Within ML-DFT-r2SCAN, Pd2AgAu2 (Cmmm) is found to have a mean imaginary dielectric constant ε₂ due to interband transitions at wavelengths of 800 to 2500 nm of 25.